## K(110) on Mo2C(111) (ζ-Fe2N structure)
ML-r2SCAN+rVV10 results
remark: this method failed a lab check
interface separation energy: 1.15 J/m²

## amorphous Fe44Hf38B18 alloy
ML-DFT (r2SCAN) results
remark: a learned potential made the glass
mass density ρ_m: 11.14 g/cm³

## film of ScPd3 (110) on BP (110)
ML-r2SCAN+rVV10 with HSE06 band edges results
remark: this method failed a lab check
electron Schottky barrier: 1.32 eV

## orthorhombic TaNa3O4(010) (space group Pmn2_1), from the bulk band edges
ML-hybrid DFT (HSE06) results
IP: 6.28 eV

## monoclinic B2CO (space group Pm)
ML-DFT (r2SCAN) results
enthalpy of formation: -1.04 eV per atom

## ErSi/InAlAs2 (001)
ML-DFT (r2SCAN) results
interface energy: -0.24 J/m²

## ScIn7Te12 (space group C2/m)
ML-r2SCAN+rVV10 results
modulus of elasticity in shear: 11.9 GPa

## rhombohedral MoVNb2Ta2(10-14) (space group R32)
ML-DFT (r2SCAN) results
workfunction: 3.86 eV

## LiGa2VN4 (space group I-42m), (110) surface
ML-DFT (r2SCAN) results
surface energy: 1.83 J/m²

## amorphous Fe53Al30Hf11B6 alloy
ML-DFT (r2SCAN) results
remark: a learned potential made the glass; the modulus is about 15% above a fully relaxed glass's
E-modulus: 130 GPa

## Nb3Ir/AlAs (110)
ML-r2SCAN with HSE06 band edges results
remark: this method failed a lab check
electron Schottky barrier: 0.71 eV

## NiTa4C4 (space group P-43m)
ML-DFT-PBEsol results
electron-phonon resistivity at 300 K: 56 μΩ·cm

## tetragonal TiPdO2 (space group I-4)
ML-hybrid DFT (HSE06) results
estimated E_gap: 0.05 eV

## trigonal AgTi4Sb2C2(10-13) (space group P-3m1)
ML-DFT (r2SCAN) results
workfunction: 4.15 eV

## amorphous Fe93Ta7 alloy
ML-DFT (r2SCAN) results
remark: a learned potential made the glass
formation energy per atom (E_form): 0.13 eV per atom

## monoclinic Ga4NaK3O8 (space group P2_1), neutral O vacancy defect, under oxygen-rich conditions
ML-r2SCAN+U results
formation energy E_f: 4.32 eV

## solid solution of antimony in cobalt at a temperature of 550 K
ML-DFT (r2SCAN) results
segregation free energy at grain boundaries (ΔF_seg): -0.68 eV

## Ta-terminated 211 MAX-structured Ta2AlC (0001)/CuAu (101) interface
ML-r2SCAN+rVV10 results
remark: this method failed a lab check
interface separation energy: 4.20 J/m²

## anti-CdI2-structured Ta2C (01−11)/CuAu (101) interface
ML-r2SCAN+rVV10 results
remark: this method failed a lab check
interface separation energy: 3.10 J/m²

## orthorhombic Sr24Ge7SiO40 (space group Imm2)
ML-DFT (r2SCAN) results
hole effective mass: 6.3 mₑ

## Co2Si2Ge5Pt5 (space group P-6m2), (11-20) surface
ML-DFT (r2SCAN) results
workfunction: 4.83 eV

## amorphous Fe66Ta12P22 alloy
ML-DFT (r2SCAN) results
remark: a learned potential made the glass
formation energy per atom (E_form): -0.16 eV per atom

## Ac2O2Se (space group P-3m1)
an ML model of an optimally tuned hybrid results
estimated E_gap: 4.07 eV

## amorphous Ta40W31Lu29 oxide
ML-r2SCAN+rVV10 results
remark: a learned potential made the glass
E-modulus: 65 GPa